Estimates only: a machine-learned model predicted what each named method would give, and no value below is a calculation or measurement. Some random noise has been added.

The estimated HSE06 hybrid DFT result for the E_b for neutral pair from neutral constituents (positive = bound) of Ta on Ge's site next to interstitial N in diamond-cubic Ge (Fd-3m) is 3.2 eV.
Estimated HSE06 hybrid DFT binding energy (neutral pair from neutral constituents, positive means attraction) for the (Ru_Ge + Zn_i) complex in zinc-blende SiGe (an ordered alloy): 1.93 eV.
The estimated HSE06 hybrid DFT functional places the pair binding energy (neutral pair from neutral constituents, positive if bound) for Cd on Si's site next to interstitial F in diamond cubic Si (Fd-3m) at about 2.2 eV.
Within the estimated HSE06 hybrid DFT approximation, the binding energy (positive if they attract) (between neutral defects) for the antimony-manganese pair (Sb_Si–Mn_Si) in elemental silicon takes the value 1.86 eV.
For a system consisting of a complex of a Ta interstitial and an O substitutional (Ta$_{i}$–O$_{Ge}$) in Ge, the estimated HSE06 hybrid DFT binding energy (positive if they attract) (between neutral defects) is 3.5 eV.
According to estimated HSE06 hybrid DFT, the binding energy of the added interstitial for the H interstitial added to the vacancy-centred Ga2V cluster in elemental silicon-I (remark: all defects neutral) equals 2.50 eV.
Method: estimated HSE06 hybrid DFT; property: incremental interstitial binding energy; structure: the complex formed when an extra Na atom between lattice sites joins the vacancy-centred Be2V cluster in diamond-cubic Ge (Fd-3m) (remark: all defects neutral); value: about 2.4 eV.
What does estimated HSE06 hybrid DFT give for the E_bind (neutral defects, positive means attraction) of the C interstitial neighboring the Nb interstitial in α-Ge? 2.2 eV.
Entry for interstitial hydrogen paired with interstitial chromium (Hᵢ–Crᵢ) in zinc-blende Si₀.₅Ge₀.₅ (F4̄3m, atomically ordered alloy): estimated HSE06 hybrid DFT E_bind (neutral pair from neutral constituents, energy released on pairing) = about 1.5 eV.
Estimated HSE06 hybrid DFT puts the trapping energy (energy released when the neutral cluster binds one more neutral interstitial) for one Mn atom in an interstitial position trapped by a vacancy with four Te on neighbouring lattice sites in diamond cubic Si (Fd-3m) at about 0.6 eV.
Entry for an extra vanadium atom between lattice sites trapped by a vacancy with three Sb on neighbouring lattice sites in Ge: estimated HSE06 hybrid DFT trap binding energy (last interstitial only, all species neutral, positive if trapped) = 2.0 eV.
Question: For a Cr-vacancy complex (VSi–CrSi) in diamond cubic Si (Fd-3m), what is the association energy (neutral defects, positive = bound) in estimated HSE06 hybrid DFT? Answer: about 2.1 eV.
Evaluating the complex binding energy (energy released on pairing) for neutral defects for Cr on Ge's site next to Fe on Ge's site in diamond-cubic Ge (Fd-3m) with estimated HSE06 hybrid DFT gives 1.6 eV.
